1. Pt₄HfSc₂Si₄ (Immm): ML-r2SCAN meta-GGA longitudinal sound speed 5.2 km/s
2. Ir₃Cu₆In₅La₂ (Pca2₁): ML-r2SCAN meta-GGA longitudinal sound speed 4.1 km/s
3. Pd₅TiCa₄ (P4/mmm): ML-r2SCAN meta-GGA longitudinal sound speed 4.2 km/s
4. AlSr₄P₇O₂₃ (C2): ML-r2SCAN meta-GGA longitudinal sound speed 5.8 km/s
5. InNiSc₃ (P6₃/mmc): ML-r2SCAN meta-GGA longitudinal sound speed 5.2 km/s
6. Sn₆Rh₄Sc (I4̄2m): ML-r2SCAN meta-GGA longitudinal sound speed 4.7 km/s
7. MgPdRhSn (C2/m): ML-r2SCAN meta-GGA longitudinal sound speed 4.7 km/s
8. Al₅La₃Te₁₂ (Ia3̄d): ML-r2SCAN+rVV10 longitudinal sound speed 3.7 km/s
9. SnMg₅O₆ (C2/m): ML-r2SCAN+U longitudinal sound speed 7.8 km/s
10. V3SiMoRuC2 (P-6m2): ML-r2SCAN meta-GGA longitudinal sound speed 7.9 km/s
11. NpNb2B12Mo (Pbam): ML-r2SCAN meta-GGA longitudinal sound speed 8.5 km/s
12. Np2Ir2In (P4/mbm): ML-r2SCAN meta-GGA longitudinal sound speed 3.4 km/s
13. Pd₅AgFe₆ (Cmmm): ML-r2SCAN meta-GGA longitudinal sound speed 5.1 km/s
14. K4SrPu3O12 (Im-3m): ML-r2SCAN meta-GGA longitudinal sound speed 5.2 km/s
15. Rh₂Zn₂CaSr₃O₁₂ (C2/m): ML-r2SCAN meta-GGA longitudinal sound speed 6.1 km/s
16. Ca₃AgY₄ (P4/mmm): ML-r2SCAN meta-GGA longitudinal sound speed 4.0 km/s
17. caesium arsenide (P6₃/mmc): ML-r2SCAN+rVV10 longitudinal sound speed 2.1 km/s
18. La5AuGe2 (Pbam): ML-r2SCAN meta-GGA longitudinal sound speed 3.3 km/s
19. Ta3InAs (Pm-3m): ML-r2SCAN meta-GGA longitudinal sound speed 4.3 km/s
20. C₆H₁₃N₃O₁₁P₂Zn₂ (P1̄): ML-r2SCAN+rVV10 longitudinal sound speed 4.6 km/s
21. Ag₅RuLa₄ (P4/mmm): ML-r2SCAN meta-GGA longitudinal sound speed 3.3 km/s
22. V₄BC₂ (P1̄): ML-r2SCAN meta-GGA longitudinal sound speed 8.9 km/s
23. Ba3Mg3PdCuAg (P-6): ML-r2SCAN meta-GGA longitudinal sound speed 3.0 km/s
24. Ag₈Ti₃Ta₄ZrGe₁₆ (P4₂/m): ML-r2SCAN meta-GGA longitudinal sound speed 4.7 km/s
25. PtPd₂Rh (P6₃/mmc): ML-r2SCAN meta-GGA longitudinal sound speed 4.7 km/s
26. GaSr₂Te (Cmcm): ML-r2SCAN+rVV10 longitudinal sound speed 3.7 km/s
27. Au₆Pt₄Ca (Immm): ML-r2SCAN meta-GGA longitudinal sound speed 3.5 km/s
28. Gd6Cr23 (Fm-3m): ML-r2SCAN meta-GGA longitudinal sound speed 4.5 km/s
29. Cr₄WTa₅ (P4/mmm): ML-r2SCAN meta-GGA longitudinal sound speed 4.7 km/s
30. Sc2ZrGe (P4/mmm): ML-r2SCAN meta-GGA longitudinal sound speed 5.4 km/s
31. SrPdSnSi2 (I4mm): ML-r2SCAN meta-GGA longitudinal sound speed 4.6 km/s
32. Ni₂NbZr₃ (R3m): ML-r2SCAN meta-GGA longitudinal sound speed 4.9 km/s